However they are worded, all statements below give machine-learned estimates of the named method's results, not calculations or measurements. Some random noise has been added.

The work of adhesion (energy per area to part the interface into relaxed surfaces, leaving the impurity where the energy is lower) that ML-predicted r2SCAN+rVV10 assigns to an interface holding B at a coverage of 3/4 ML between Au(001) and Si-terminated CoSi(111) (FeSi structure) (remark: this method has passed no lab check, and failed one on pairs that react) is 2.3 J/m².
The ML-predicted r2SCAN relaxed adhesion energy (work per area to split the interface, minimized over which surface keeps the impurity) for Zn(0001) in contact with W2C(101) (ζ-Fe2N structure) across an interface containing 0.79 ML of O (remark: not checked against measurements) is 0.70 J/m².
For the interface between Os(0001) and Ta2C(01-12) (anti-CdI2 structure) containing 14.4 atoms/nm² of P (remark: this method has passed no lab check, and failed one on pairs that react), the work of separation (relaxed, with the impurity staying on whichever surface gives the lower energy) expected from ML-predicted r2SCAN+rVV10 is 3.46 J/m².
Turning to the Li(110)/Mo2C(111) (ζ-Fe2N structure) interface with 7.1 atoms of C per square nanometre (remark: not checked against measurements), the ML-predicted r2SCAN relaxed separation work amounts to 2.44 J/m².
The short answer is that the ML-predicted r2SCAN+rVV10 relaxed adhesion energy (work per area to split the interface, minimized over which surface keeps the impurity) for Rh(001) on CaTiO3(100) (orthorhombic perovskite structure) with 8.6 atoms/nm² of B where the two meet (remark: this method failed a lab check: a work of adhesion's change between two substrates) is about 2.0 J/m².
The ML-predicted r2SCAN+rVV10 relaxed adhesion energy (work per area to split the interface, minimized over which surface keeps the impurity) for ZnGa2O4(001) (spinel structure) covered first with F at a coverage of 0.70 ML and then with Rh(001) (remark: this method failed a lab check: a work of adhesion's change between two substrates) is about 0.70 J/m².
With exchange and correlation described by ML-predicted r2SCAN, the film-substrate work of separation (including relaxation, with the impurity remaining on the surface where it is more stable) for Al(001) on LaScO3(100) (orthorhombic perovskite structure) with Cl at 3.3 atoms per nm² trapped beneath the film (remark: not checked against measurements) is 1.1 J/m².
